MoB on GaN(000-1) was studied in ML-r²SCAN, where its energy per unit interface area equals 2.13 J/m². Within ML-r²SCAN+rVV10, amorphous Fe58Y42 oxide (remark: a learned potential made the glass) is found to have a Young's modulus of 106 GPa.